Estimates, from a fitted model

As a reference point, K₀.₈₅Rb₀.₁₅SbS₂ has an ML-estimated fundamental band gap of 2.2 eV.